Estimates for ideal, clean interfaces

1. ζ-Fe2N-type W2C (010)/tetragonal Sr2TiO4 (110) junction: surrogate r2SCAN+rVV10 (remark: this method failed a lab check: work of separation) work of separation 2.16 J/m²
2. Bi(0001) on BaO(110) (rock salt structure): surrogate r2SCAN+rVV10 (remark: this method failed a lab check: a work of adhesion's change between two substrates) work of separation 0.64 J/m²
3. Cmc21 Zn2PN3(100) on I41/amd ThSiO4(110): surrogate r2SCAN+rVV10 work of separation 0.82 J/m²
4. trigonal NiTe2 (0001)/tetragonal InGaSb2 (100) [zincblende (110)] junction: surrogate r2SCAN+rVV10 (remark: this method failed a lab check: work of separation) work of separation 0.39 J/m²
5. hexagonal Sr (10-11)/cubic Mg3NF3 (100) junction: surrogate r2SCAN+rVV10 (remark: this method failed a lab check: work of separation) work of separation 0.56 J/m²
6. hexagonal MnTe (10-12)/orthorhombic RuGa2 (001) junction: surrogate r2SCAN+rVV10 work of separation 1.4 J/m²
7. P63/mmc Ru(0001) on P63/mmc Mg(10-10): surrogate r2SCAN+rVV10 work of separation 2.93 J/m²
8. Fm-3m Th(110) on Pm-3m Ti3AlC(110): surrogate r2SCAN+rVV10 work of separation 3.12 J/m²
9. hexagonal TiB2 (0001)/hexagonal ScAl3C3 (0001) junction: surrogate r2SCAN+rVV10 (remark: this method failed a lab check: work of separation) work of separation 2.23 J/m²
10. tetragonal YB4 (110)/B1 LiF (100) junction: surrogate r2SCAN+rVV10 (remark: this method failed a lab check: work of separation) work of separation 0.77 J/m²
11. CsCl-type TiRe (111)/orthorhombic ZnGeN2 (010) junction: surrogate r2SCAN+rVV10 (remark: this method failed a lab check: work of separation) work of separation 3.68 J/m²
12. orthorhombic Nb2B3 (111)/hexagonal AlB2 (10-12) junction: surrogate r2SCAN+rVV10 work of separation 2.78 J/m²